Surrogate-model predictions

Mn3Zn4Ni9B6Pd2 (P-42m) by ML-r²SCAN => plasma frequency 2.94 eV